Machine-learning estimates, not calculations

According to estimated r²SCAN+rVV10, ZrPtGe(001) (Pnma)/Ir$_2$P(100) (Fm-3m) has a work of separation per unit area of 4.63 J m-2.

According to estimated r²SCAN+rVV10, Co$_2$FeAl(111) (Fm-3m)/Pt$_2$Ge$_3$(100) (Pnma) has a work of separation per unit area of 3.81 J m-2.

At the estimated r²SCAN+rVV10 level, SiS$_2$(110) (Ibam)/Si(110) (Fd-3m) shows a work of separation per unit area of 0.28 J m-2.

At the estimated r²SCAN+rVV10 level, P6/mmm MgB2(10-11) on P63/mmc SrAgP(10-12) (remark: this method failed a lab check: work of separation) shows a work of separation per unit area of 1.42 J m-2.